Surrogate-model predictions

Formula & Method & Remark & Work of separation [J/m²] \\
\hline
Fm-3m NbN(100)/P4$_{2}$/mcm AgTaF$_{6}$(001) stack & ML-predicted r²SCAN+rVV10 & this method failed a lab check: work of separation & 0.84 \\
Sb(0001) on Sr-ended SrVO$_{3}$(001) & ML-predicted r²SCAN+rVV10 & this method has passed no lab check, and failed one on pairs that react & 0.62 \\
Pnma PdGe(111)/P-62m Pd$_{2}$Ge(10-10) stack & ML-predicted r²SCAN+rVV10 & - & 2.87 \\
R-3c AlF$_{3}$(11-20)/Pnna GeAsSe(001) stack & ML-predicted r²SCAN+rVV10 & - & 0.22 \\
Fm-3m LaSb(100)/P6$_{3}$/mmc Ru(0001) stack & ML-predicted r²SCAN+rVV10 & - & 2.5 \\
I-42d ZnCN$_{2}$(100)/Ima2 Ba$_{2}$In$_{2}$O$_{5}$(100) stack & ML-predicted r²SCAN+rVV10 & - & 1.13 \\
P6$_{3}$/mmc Ho(10-11)/P6$_{3}$/mmc Ti$_{2}$GaC(0001) stack & ML-predicted r²SCAN+rVV10 & - & 3.15 \\
Fd-3m PrPt2(110) on Pm-3m ZrRh3(110) & ML-predicted r²SCAN+rVV10 & - & 4.22 \\